Surrogate-model predictions for materials that may not exist (not simulated directly).

Task: estimate the ML-evGW0 result for GeGa2 (Pbcn).
Answer: predicted band-gap energy 0.64 eV

Q: What does ML-r²SCAN+rVV10 with HSE06 band edges give for Li2Se(110) grown on HfSiO4(100)?
A: The ΔEv (Li2Se relative to HfSiO4) is 2.95 eV.

Q: What does ML-HSE06 + spin-orbit coupling give for the InAs/GaSb0.8125As0.1875 interface on a (001) InP substrate (remark: this method failed a lab check)?
A: The ΔEv (InAs relative to GaAs0.1875Sb0.8125) is -0.54 eV.

Q: What does ML-r²SCAN+rVV10 give for monoclinic LaCaO2Cl (P2_1/m, monoclinic) (remark: without LO-TO splitting)?
A: The top zone-centre optical mode is 541 cm^-1.

Q: What does ML-r²SCAN+rVV10 with HSE06 band edges give for Pb(110) on top of BaMg2P2(10-11) (remark: this method failed a lab check)?
A: The Schottky barrier to the conduction band is 0.62 eV.

Task: estimate the ML-r²SCAN+rVV10 result for a Ti3Al(0001)/CoSi(100) junction (remark: this method failed a lab check).
Answer: W_sep 4.37 J m⁻²

Q: What does ML-r²SCAN+rVV10 with HSE06 band edges give for PdF4(110) grown on Y2Ti2O7(110)?
A: The ΔEv (PdF4 relative to Y2Ti2O7) is -0.90 eV.

Task: estimate the ML-r²SCAN result for monoclinic Li5GaSe4 (P2_1/m, monoclinic).
Answer: B0 30.0 GPa

Q: What does ML-r²SCAN with HSE06 band edges give for the Ta2Ni/F-terminated diamond(110) metal-semiconductor junction (remark: this method failed a lab check)?
A: The Schottky barrier to the conduction band is 0.87 eV.

Q: What does ML-r²SCAN with HSE06's shift give for amorphous 51.7Ta2O5-20.7K2O-27.6SiO2 (mol%) (remark: a learned potential made the glass; this method failed a lab check)?
A: The predicted Tauc bandgap Eg is 4.78 eV.

Q: What does ML-r²SCAN+rVV10, averaged at 300 K give for rhombohedral Ba2PdSe (R-3m, rhombohedral)?
A: The avg. mh* is 1.00 m_e.

Task: estimate the ML model of a dielectric-dependent hybrid + spin-orbit coupling result for the Pb0.5Ba0.5ZrO3/Ca0.5Ba0.5SnO3 interface on a (001) BiAl0.25Sc0.75O3 substrate (remark: this method failed a lab check).
Answer: ΔEc (Ba0.5Ca0.5SnO3 relative to Ba0.5Pb0.5ZrO3) -1.16 eV

Q: What does ML-r²SCAN give for LaCo2 (Fd-3m)?
A: The electron-phonon resistivity at 300 K is 51 μΩ cm.

Q: What does ML-r²SCAN+rVV10 give for the (110) orthorhombic ZnHfN2 surface (Pna2_1, orthorhombic)?
A: The VBM depth below vacuum is 4.42 eV.

Q: What does ML-r²SCAN give for tetragonal KBaPaO4 (I4mm, tetragonal) (evaluated at temperature T = 300 K)?
A: The isotopically pure κph is 2.33 W/(m K).

Q: What does ML-HSE give for aluminum incorporated on the germanium sublattice in tetragonal GeO2 (P4_2/mnm, tetragonal) (remark: further charges may be stable)?
A: The (0/-) defect level above the top of the valence band is 0.27 eV.

Q: What does ML-RPBE give for the (001) tetragonal Zr4Ag3As8 surface (P-4m2, tetragonal)?
A: The CO adsorption energy using the revised PBE functional of Hammer, Hansen and Nørskov is -0.43 eV.

Q: What does ML-r²SCAN+rVV10 give for a MgGeAs2(100)/CuAlS2(110) junction (remark: this method failed a lab check)?
A: The W_sep is 0.76 J m⁻².

Task: estimate the ML-r²SCAN result for monoclinic KSrAlN2 (P2_1/c, monoclinic).
Answer: B0 71 GPa

Q: What does an ML model of a dielectric-dependent hybrid + spin-orbit coupling give for the BaZrO3/KTaO3 interface on a (001) GdScO3 substrate (remark: this method failed a lab check)?
A: The ΔEc (KTaO3 relative to BaZrO3) is -1.33 eV.

Task: estimate the ML-r²SCAN+rVV10 result for orthorhombic ZnIn2HfN4 (Pmn2_1, orthorhombic).
Answer: effective mass of electrons 0.209 m_e

Task: estimate the ML-r²SCAN+rVV10 result for a KHgF3(100)/MoSe2(0001) junction (remark: this method failed a lab check).
Answer: W_sep 0.49 J m⁻²

Task: estimate the ML-r²SCAN+rVV10 with HSE06 band edges result for the Pt(111)/1L-MoTe2 contact (remark: this method failed a lab check).
Answer: Schottky barrier to the conduction band 0.85 eV

Task: estimate the ML-r²SCAN result for the interface between crystalline IrMo and a-Al2O3 (remark: a learned potential made the glass).
Answer: work of separation W_sep without relaxation 2.37 J m⁻²

Task: estimate the ML-r²SCAN with HSE06's shift result for amorphous Al0.8Hf0.11Ba0.09O1.294N0.144 (remark: a learned potential made the glass; this method failed a lab check).
Answer: predicted Tauc bandgap Eg 5.12 eV

Q: What does ML-r²SCAN+rVV10 give for monoclinic InSi2Sb (P2_1, monoclinic)?
A: The formation energy per atom is 0.06 eV/atom.

Q: What does ML-HSE06 + spin-orbit coupling give for the Al0.4375Ga0.5625As0.25Sb0.75/Ga0.0625Al0.9375Sb interface on a (001) CdTe substrate (remark: this method failed a lab check)?
A: The ΔEc (Al0.9375Ga0.0625Sb relative to Al0.4375Ga0.5625As0.25Sb0.75) is 0.48 eV.

Task: estimate the ML-r²SCAN+D4 result for the (0001) trigonal BaP4 surface (P-3m1, trigonal).
Answer: γ_surf 0.41 J m⁻²

Task: estimate the ML-r²SCAN+rVV10 result for ZnInAlSnN4 (Pc).
Answer: effective mass of electrons 0.174 m_e

Task: estimate the ML-HSE06 + spin-orbit coupling result for Cd0.8125Mg0.1875S0.125Te0.875/Cd0.8125Mg0.1875Te on CdTe(001) (remark: this method failed a lab check).
Answer: ΔEc (Cd0.8125Mg0.1875Te relative to Cd0.8125Mg0.1875S0.125Te0.875) 0.16 eV

Task: estimate the ML-r²SCAN result for trigonal CaTh5P6 (P-3m1, trigonal).
Answer: modulus of rigidity 53 GPa

Task: estimate the ML-r²SCAN result for amorphous SiO2/HfO2 with a mixed-oxide dipole layer (75% Tl, 25% Ra) (remark: a learned potential made the glass; this method failed a lab check; the HfO2 is largely crystalline).
Answer: threshold-voltage change (ΔVTH) -1.268 V